1. Cs6Po2Se (Immm, #71): ML-r²SCAN+rVV10 isotopically pure average lattice thermal conductivity at 300 K (r2SCAN, BTE) 0.45 W m⁻¹ K⁻¹